Predictions of a model fitted to DFT for possibly hypothetical materials (not calculations):

When trigonal Ca$_{2}$RuRh$_{6}$ intermetallic (space group P-3m1, trigonal) is calculated with ML-r²SCAN, the −ε$_{1}$/ε$_{2}$ at 633 nm is 0.60.